ML-r2SCAN+rVV10, quasi-harmonic to first order gives KLi2As (Fm-3m) an αV/3 at 300 K (r2SCAN) of 33 10⁻⁶/K. ML-r2SCAN with HSE06 band edges gives Ba on Si's site in Ba2CuSi2O7 (P-421m) (remark: further charges may be stable) a (0/−) charge transition level above the VBM of 1.5 eV.